Surrogate-model predictions

surrogate r2SCAN+rVV10 run on Pm-3m Sc3InN(111) on Pm-3m HoTl(111) finished: work of separation = 2.4 J m-2
surrogate r2SCAN+rVV10 run on cubic Na (110)/hexagonal InN (11-20) (remark: this method failed a lab check: work of separation) finished: work of separation = 1.2 J m-2
surrogate r2SCAN+rVV10 run on Cr (110)/Mo-terminated MoB2 (0001) stack (remark: this method has passed no lab check, and failed one on pairs that react) finished: work of separation = 4.7 J m-2
surrogate r2SCAN+rVV10 run on cubic ScPt (110)/hexagonal C (0001) finished: work of separation = 0.7 J m-2